Machine-learning estimates, not calculations

{"formula": "InGaZnO4", "sg": "P2/m", "case": "scandium in place of one indium atom beside phosphorus at an oxygen site, an ordered alloy", "xc": "surrogate HSE06", "equilibrium binding energy at mid-gap [eV]": 0.17}